Predictions of a model fitted to DFT for possibly hypothetical materials.

formula  symmetry  case  method  remark  result
Ni(111)/ruthenium diboride-type RuB₂(210)  -  -  ML-r2SCAN+rVV10  this method failed a lab check  work of separation W_sep 3.92 J/m^2
amorphous Sb29Ga15S45Se11  -  -  ML-hybrid DFT (HSE06)  a learned potential made the glass  estimated band gap excluding tail states 2.07 eV
Ga₂HfO₅  No. 62  -  ML-r2SCAN+rVV10  -  compression modulus 188 GPa
Mg2Al3TiS8  Fmmm  -  ML-DFT (r2SCAN)  -  compression modulus 85 GPa
amorphous Zn₀.₄₅Sb₀.₃As₀.₂₁Hf₀.₀₄  -  -  ML-r2SCAN with HSE06's shift  a learned potential made the glass; this method failed a lab check  estimated band gap energy by the Tauc method 0.84 eV
La3Au4Zn4  Immm  -  ML-DFT (r2SCAN)  -  Drude plasma frequency 3.90 eV
CaBiSe2F  P4/nmm  -  ML-DFT (r2SCAN)  -  electronic dielectric permittivity εel (r2SCAN meta-GGA) 16.1
AuCGe₂  No. 194  -  ML-DFT (r2SCAN)  -  G 46.1 GPa
Ti₃Re electrode on HfSiO₄  -  -  ML-DFT (r2SCAN)  a learned potential made the glass  work of adhesion Wad for rigid separation 2.88 J/m^2
GeO₅W (201)  No. 15  from the bulk band edges  ML-DFT (r2SCAN)  -  ionization energy 8.88 eV
scandia (Sc₂O₃)  No. 70  O diffusion via vacancies, ion charge: -2, path: the easiest  ML-r2SCAN+rVV10 on a learned potential's paths  -  diffusion barrier 1.06 eV
amorphous Se₀.₃₆Te₀.₂₅Ge₀.₂₁Si₀.₁₈  -  -  ML-r2SCAN+D3  a learned potential made the glass  estimated band gap excluding tail states 1.48 eV
GeSn15C16  I-43m  temperature: 300  ML-DFT (r2SCAN)  -  direction-averaged phonon thermal conductivity of the isotopically pure crystal at 300 K from the Boltzmann transport equation with r2SCAN 77 W/m-K
KNdS₂(10-14)/Be₂C(111) heterointerface  -  -  ML-r2SCAN+rVV10 with HSE06 band edges  4f levels left out  band offset VBM(KNdS₂) − VBM(Be₂C) -2.11 eV
Ca₁₂Hf₂₁N₂₉Ti₇  No. 83  -  ML-DFT (r2SCAN)  -  formation energy from the elements -1.60 eV atom⁻¹
NaBa2ReO6  Fm-3m  -  ML-DFT (r2SCAN)  -  compression modulus 95 GPa
1L-PtTe₂ supported on ZrSiSe  -  -  ML-r2SCAN+rVV10  -  work of adhesion W_adh for rigid separation 0.32 J/m^2
bilayer CoBr3  -  -  ML-r2SCAN+rVV10  this method failed a lab check  ideal work of separation 0.224 J/m^2
amorphous silicon tungsten oxynitride (Si₀.₇₇W₀.₂₃O₁.₉₁₁N₀.₂₁₂)  -  -  ML-DFT (r2SCAN)  a learned potential made the glass  ε(0) 5.48
Ca₃La₂O₆  No. 139  H in an interstitial position  an ML model of the study of a defect (r2SCAN, against HSE06's band edges, with one trapped carrier's self-interaction removed)  further charges may be stable  E_f(defect) at EF = (EV + EC)/2 for the most favorable chemical potentials 0.34 eV
TiVW4Re2  Pm  (20-1) surface  ML-DFT (r2SCAN)  -  work function φ 4.18 eV
Ba₅O₁₀Ta₂  No. 36  -  ML-hybrid DFT (HSE06)  -  high-frequency dielectric constant ε∞ 3.67
Ca₂GaIrO₂  No. 129  -  ML-DFT (r2SCAN)  -  compression modulus 119 GPa
AlMo₃N₅ (0001)  No. 162  -  ML-DFT (r2SCAN)  -  O adsorption energy (r2SCAN) -0.30 eV
amorphous Al₀.₄₇Zr₀.₃₈Hf₀.₁₅O₁.₇₇  -  -  ML-r2SCAN+rVV10  a learned potential made the glass  formation energy -3.48 eV atom⁻¹
crystalline Zr₃Mo electrode on ZrO₂  -  -  ML-DFT (r2SCAN)  a learned potential made the glass  work of adhesion Wad for rigid separation 4.13 J/m^2
amorphous Al36Si29Y19La16 oxide  -  -  ML-DFT (r2SCAN)  a learned potential made the glass  formation energy -3.32 eV atom⁻¹
Ni₆Pt₄Rh₂Y₃  No. 8  -  ML-DFT (r2SCAN)  -  formation energy from the elements -0.57 eV atom⁻¹
1L-MoSSe (S side down) supported on HfN(100)  -  -  ML-r2SCAN+rVV10  -  work of adhesion W_adh for rigid separation 1.66 J/m^2
HgAl2Se4  I-4  -  ML-r2SCAN+rVV10  without LO-TO splitting  ω_max(Γ) 386 1/cm
Bi₂EuO₁₂Pa₃ (100)  No. 216  -  ML-r2SCAN+rVV10  -  ionization energy 5.75 eV
TbDyRh2O6  P-421m  -  ML-r2SCAN+rVV10  -  average electron effective mass 1.36 m₀